Within ML-HSE06, monoclinic Cs3K3B2As4 (C2/c) is found to have a high-frequency relative permittivity of 4.44.
non-crystalline Zn0.08Ge0.28Te0.21Se0.43 was studied in ML-r2SCAN+rVV10 (remark: a learned potential made the glass), where its Young's modulus E equals 21.6 GPa.
KLuMg6Se2S6 (P-3m1) was studied in ML-r2SCAN, where its incompressibility equals 53 GPa.
Within ML-r2SCAN with HSE06 band edges, indium on the tellurium site in monoclinic LaCuTeS (P21/c) (in the growth that favours it most) (remark: further charges may be stable) is found to have a defect formation energy E^f for a mid-gap Fermi level of 1.77 eV.